crystal	space group	system	theory	remark	result
monolayer h-BN on RuO2(110)	-	-	ML-r2SCAN+rVV10 with HSE06 band edges	this method failed a lab check	Schottky barrier Φn 3.9 eV
GaP0.3125Sb0.6875/Hg0.1875Cd0.125Mg0.6875Se on Si0.25Ge0.75(001)	-	-	ML-HSE06+SOC	this method failed a lab check	valence band discontinuity ΔEv (positive if higher in GaP0.3125Sb0.6875) 1.8 eV
film of Th3Sb4(110) [I-43d] on hafnium triselenide (001) [P2_1/m]	-	-	ML-r2SCAN+rVV10	this method failed a lab check	work of separation per unit area 0.9 J m-2
copper(111)/strontium molybdate (001) (scheelite structure) interface	-	-	ML-r2SCAN+rVV10 with HSE06 band edges	-	Schottky barrier Φn 0.9 eV
Cu2CdSnSe2S2	C2	Li replacing Cd	ML-r2SCAN with HSE06 band edges	further charges may be stable	(0/-1) charge transition level above the VBM 0.0 eV
Mn3Al8Ag9	P4_2/mmc	-	ML-r²SCAN	-	estimated VBM–CBM gap 0.0 eV
ScVGaO4	P2	-	ML-r²SCAN	-	clamped-ion dielectric permittivity ε(∞) 5.1
Dy4MgSe2	Cmcm	-	ML-r2SCAN+rVV10	-	modulus of rigidity 33 GPa
GeSiO4	P3_121	Mn replacing Ge	an ML model of the study of a defect (r2SCAN, against HSE06's band edges)	further charges may be stable	formation energy of the defect with the Fermi level at mid-gap, under growth conditions that favour it 1.5 eV
MgInO2	R-3m	-	ML-r²SCAN	-	estimated VBM–CBM gap 0.0 eV
Pu2In8Fe9Re12W3	C2	-	ML-r²SCAN	-	E_f 0.1 eV atom⁻¹
Li2P3	C2/m	-	ML-r2SCAN+rVV10	-	αV/3 at 300 K 23 ×10⁻⁶ K⁻¹
molybdenum monoboride	Cmcm	(011) slab	ML-r2SCAN+rVV10	-	E_vac − EF 4.7 eV
film of dititanium nitride (210) [P4_2/mnm] on zinc gallium selenide (100) [I-4]	-	-	ML-r2SCAN+rVV10	this method failed a lab check	work of separation per unit area 2.2 J m-2
amorphous Ta86Zr9Ti5 oxide	-	-	ML-r²SCAN	a learned potential made the glass	static relative permittivity εr 20
β-(AlxGa1−x)2O3 (x = 0.625)/β-AlxIn1−xGaO3 (x = 0.75) heterojunction on a (−201) β-AlIn0.5Ga0.5O3 substrate	-	-	an ML model of a dielectric-dependent hybrid+SOC	this method failed a lab check	valence band discontinuity ΔEv (positive if higher in β-Al1.25Ga0.75O3) -0.3 eV
Ca2Ta2O7	C2/m	Ti on Ta's site	ML-r2SCAN with HSE06 band edges	further charges may be stable	(0/-1) charge transition level above the VBM 1.4 eV
GaSi3	P-4m2	(100) slab	ML-r²SCAN	-	E_vac − EF 4.8 eV
Sr2Rh2Al	Immm	interchange of one Sr atom and one Rh atom, charge: 0	ML-r²SCAN	-	antisite pair formation energy (nearby sites) 3.3 eV
CsRbPt	P6_3/mmc	-	ML-r2SCAN+rVV10	-	mh 2.1 mₑ
Na2PtSe2	Cmc2_1	Dy replacing Na, optimal growth conditions for forming the defect	ML-r2SCAN with HSE06 band edges	further charges may be stable	energy of defect formation with the Fermi level at the gap centre 1.9 eV
P6/mmm YGa2(11-20) on Pm-3m BaZrO3(100), fit 2	-	-	ML-r2SCAN+rVV10	this method failed a lab check	work of separation per unit area 1.3 J m-2
Co5Ni2Rh2	P-1	(010) slab	ML-GGA-PBEsol	-	E_vac − EF 5.0 eV
Ni3Sn4 on Ga2AsP(001)	-	-	ML-r2SCAN with HSE06 band edges	this method failed a lab check	Schottky barrier Φn 1.2 eV